ML estimates for materials that may not exist

Compound & Space group & Functional & Predicted band gap [eV] \\
\hline
B$_3$Zr$_5$ & P-42m & ML-r2SCAN meta-GGA & 0.00 \\